Estimated by a model fitted to DFT

formula & case & theory & fixed-charge binding energy for Li_Y(0) + Na_i(+1) → Li_Y–Na_i(+1) [eV] \\
\hline
cubic Y2O3 & Li on Y's site next to interstitial Na & ML-predicted HSE06 & 0.84 \\